Predictions of a model fitted to DFT for real and hypothetical materials (not first-principles results):

We ran ML-r²SCAN shifted to the HSE06 gap on NaYbMo2O8 in I-4 and found that its refractive index n (λ = 589 nm) is 2.03.
When FrO16RbRu2Te4 in P-1, #2 is calculated with ML-r²SCAN shifted to the HSE06 gap, the refractive index n (λ = 589 nm) is 2.40.